amorphous Co68Mg32 oxynitride with 16% N
functional: ML-r2SCAN with HSE06's shift
remark: a learned potential made the glass; this method failed a lab check
estimated optical gap E_opt from Tauc extrapolation: 3.51 eV